- InAs₀.₅P₀.₅/InAs₀.₂₅P₀.₇₅ interface, coherently strained to (001)-oriented In₀.₉₃₇₅Ga₀.₀₆₂₅P: ML-HSE06+SOC (remark: this method failed a lab check) valence-band edge of InAs₀.₅P₀.₅ above that of InAs₀.₂₅P₀.₇₅ 0.15 eV